Estimates from a network trained on simulations (not calculations).

| crystal | space group | system | functional | E_vac − EF [eV] |
|---|---|---|---|---|
| Zr3Zn4Al4 | Immm | (001) surface | ML-r²SCAN | 4.2 |